compound & space group & case & theory & result \\
\hline
Hf7TiSn8O32 & Fmmm, orthorhombic & at 300 K & ML-r2SCAN & isotopically pure κ_ph 13.8 W/m-K \\
Sr2Pt2Sn & Immm & - & ML-r2SCAN & estimated energy band gap 0.00 eV \\
AlIn2FeHgSe7 & I-4, tetragonal & - & ML-r2SCAN+rVV10 & hole mass 1.73 m_0 \\
C13H13IO4S & P-1 & - & ML-HSE06 & high-frequency relative permittivity 2.89 \\